GaSnTe in R3̄m by ML-r2SCAN+rVV10 => mean phonon frequency 125 cm-1